crystal, space group, functional, result
Ge3 Rh2 Te3, "R3̄, rhombohedral", ML-r²SCAN, ε∞ (r2SCAN) 19
Ag3 Er2 Ga1 Se1 Te5, "Cmc2₁, orthorhombic", ML-r²SCAN and r²SCAN+rVV10, ion-clamped dielectric constant 10
As1 Ca2 La1 O6, "R3, rhombohedral", ML-r²SCAN, ε∞ (r2SCAN) 3.8
Cs10MoAs14O3SeI2, P1, ML-r²SCAN, ε∞ (r2SCAN) 4.1